Surrogate-model predictions

estimated r2SCAN+rVV10 run on film of cubic PdGa(100) on orthorhombic NiSi(001) finished: work of separation = 2.81 J/m²
estimated r2SCAN+rVV10 run on film of tetragonal Pd4Se(110) on trigonal GeO2(10-10) (remark: this method failed a lab check: work of separation) finished: work of separation = 2.17 J/m²
estimated r2SCAN+rVV10 run on film of cubic LaRh2(111) on monoclinic InNbO4(010) (remark: this method failed a lab check: work of separation) finished: work of separation = 2.14 J/m²
estimated r2SCAN+rVV10 run on film of cubic TiC(100) on cubic Cu3NbSe4(100) (remark: this method failed a lab check: work of separation) finished: work of separation = 0.88 J/m²